# Approximate values from a learned model

When Al1 Te6 W3 [Imm2] is calculated with ML-r2SCAN+rVV10 (remark: without LO-TO splitting), the highest zone-center phonon is 343 cm⁻¹.
When Ca3 Er2 Mo6 O19 Ru2 [Cmm2] is calculated with ML-r2SCAN meta-GGA (remark: without LO-TO splitting), the highest zone-center phonon is 714 cm⁻¹.
When Ba1 C4 Mg3 O12 [R32] is calculated with ML-r2SCAN meta-GGA (remark: without LO-TO splitting), the highest zone-center phonon is 1524 cm⁻¹.
We ran ML-r2SCAN+U on Fe1 Ni1 O12 V4 [C2/m] (remark: without LO-TO splitting) and found that its highest zone-center phonon is 984 cm⁻¹.
When RbPOF3 [Pbam] is calculated with ML-r2SCAN+U (remark: without LO-TO splitting), the highest zone-center phonon is 1146 cm⁻¹.
When ordered Hf0.5Zr0.5Ag2O3 [Cm] is calculated with ML-r2SCAN meta-GGA (remark: without LO-TO splitting), the highest zone-center phonon is 689 cm⁻¹.
We ran ML-r2SCAN meta-GGA on Bi2 Cd1 O6 Sn1 [R3] (remark: without LO-TO splitting) and found that its highest zone-center phonon is 620 cm⁻¹.
We ran ML-r2SCAN+U on CuMgP2O7 [P-1] (remark: without LO-TO splitting) and found that its highest zone-center phonon is 1195 cm⁻¹.